Ca8OsN4 [R-3m] was studied in ML-r²SCAN+rVV10, where its glass limit of κ_lat equals 0.798 W m-1 K-1.

AlC3Np6S6 [C2/m] was studied in ML-r²SCAN, where its elastic stiffness constant C12 equals 48 GPa.

La7Mn3Te4 [C2/m] was studied in ML-r²SCAN, where its Im ε_inter at ħω = 1.5 eV equals 13.6.

Ca6In3Mg2Zn4 [C2/m] was studied in ML-r²SCAN, where its unscreened Drude plasma frequency ħω_p equals 3.33 eV.

ThPt2Al [P63/mmc] was studied in ML-r²SCAN, where its mass density equals 13.5 g/cm³.

AgTi2(SbO4)3 [R-3c] was studied in ML-r²SCAN, where its infrared intensity IIR of the strongest IR-active phonon equals 6095 km/mol.

A neutral Bi vacancy in Co24BiB3Pt4 [Cm] was studied in ML-r²SCAN, where its M_tot(with vacancy) − M_tot(pristine) equals 1.496 Bohr magnetons.

Within ML-r²SCAN+rVV10, Cl8CsGa2Tl [R-3] is found to have an energy offset of the second conduction band from the first of 0.48 eV.

Ba3CuO21Pb3Sc7 [I4/mcm] was studied in ML-r²SCAN, where its elastic stiffness constant C12 equals 98 GPa.

AgI4K5 [I4/m] was studied in ML-r²SCAN, where its infrared intensity IIR of the strongest IR-active phonon equals 215 km/mol.

Within ML-r²SCAN + spin-orbit coupling, Cl4KTlZn [P2_1/c] is found to have a r2SCAN+SOC band gap of 4.38 eV.

Within ML-r²SCAN, BaBiCu2Pd4 [P4/mmm] is found to have a visible light transmission (VLT) through a 10 nm film of 31.1 %.

Within ML-r²SCAN, MgSe2Zn [P-4m2] is found to have a lattice vibrational free energy at 600 K of -160 meV per atom.

Within ML-r²SCAN, Y2Rh3Ge5 [Ibam] is found to have a reflectivity for light of wavelength 633 nm of 45.3 %.

CsMn2Se3 [Cmcm] was studied in ML-r²SCAN+rVV10 and HSE06, where its sum of IR intensities equals 680 km/mol.

BaCeF8K2 [I-4m2] was studied in ML-r²SCAN shifted to the HSE06 gap, where its ideal solar cell efficiency η (thickness L = 0.5 μm, direct absorption) equals 0.0 %.